Machine-learning estimates, not calculations

ferroelectric orthorhombic HfO2, complex of an yttrium atom occupying a hafnium lattice site and a cobalt interstitial by surrogate HSE06 hybrid DFT (remark: shallow levels aren't counted) -> (0/-) thermodynamic transition level below the conduction band edge 1.55 eV
3C-SiC [F-43m], complex of an aluminum atom occupying a carbon lattice site and an antimony atom occupying a silicon lattice site by ML-estimated HSE06 hybrid DFT (remark: shallow levels aren't counted) -> (2+/+) thermodynamic transition level below the conduction band edge 1.77 eV
hexagonal GaN, complex of a phosphorus atom occupying a nitrogen lattice site and an yttrium atom occupying a gallium lattice site by ML-predicted HSE06 hybrid DFT (remark: shallow levels aren't counted) -> (+/0) thermodynamic transition level below the conduction band edge 2.78 eV
2H-WSe2 [P63/mmc], C on Se's site next to Se on W's site by ML-estimated HSE06 hybrid DFT (remark: shallow levels aren't counted) -> (0/-) thermodynamic transition level below the conduction band edge 0.86 eV
Hf1 O4 Zr1 [Pc], complex of a scandium atom occupying a zirconium lattice site and a zirconium-on-hafnium antisite, alloy in an ordered configuration by ML-HSE06 hybrid DFT (remark: shallow levels aren't counted) -> (-/2-) thermodynamic transition level below the conduction band edge 0.15 eV
zincite (ZnO), complex of a tin atom occupying a zinc lattice site and a carbon interstitial by estimated HSE06 hybrid DFT (remark: shallow levels aren't counted) -> (2+/0) thermodynamic transition level below the conduction band edge 0.45 eV
Si2N2O [Cmc21], Ga on Si's site next to P on Si's site by surrogate HSE06 hybrid DFT (remark: shallow levels aren't counted) -> (0/2-) thermodynamic transition level below the conduction band edge 1.26 eV
α-quartz SiO2, complex of an yttrium atom occupying a silicon lattice site and a potassium interstitial by ML-predicted HSE06 hybrid DFT (remark: shallow levels aren't counted) -> (2+/+) thermodynamic transition level below the conduction band edge 7.42 eV
zinc-blende InP [F-43m], As on In's site next to Ba on In's site by estimated HSE06 hybrid DFT (remark: shallow levels aren't counted) -> (0/-) thermodynamic transition level below the conduction band edge 0.23 eV
rutile SnO2 [P42/mnm], complex of a carbon atom occupying a tin lattice site and an antimony atom occupying a tin lattice site by ML-predicted HSE06 hybrid DFT (remark: shallow levels aren't counted) -> (2+/+) thermodynamic transition level below the conduction band edge 2.55 eV
Ga1 In1 O4 Zn1 [P2/m], complex of an aluminum atom occupying a zinc lattice site and a cadmium atom occupying an indium lattice site, alloy in an ordered configuration by estimated HSE06 hybrid DFT (remark: shallow levels aren't counted) -> (+/0) thermodynamic transition level below the conduction band edge 2.68 eV
bixbyite In2O3, complex of a copper atom occupying an indium lattice site and a hafnium atom occupying an indium lattice site by ML-estimated HSE06 hybrid DFT (remark: shallow levels aren't counted) -> (+/0) thermodynamic transition level below the conduction band edge 1.7 eV
hexagonal La2O3 [P-3m1], complex of a niobium atom occupying a lanthanum lattice site and a strontium atom occupying a lanthanum lattice site by ML-HSE06 hybrid DFT (remark: shallow levels aren't counted) -> (+/0) thermodynamic transition level below the conduction band edge 1.54 eV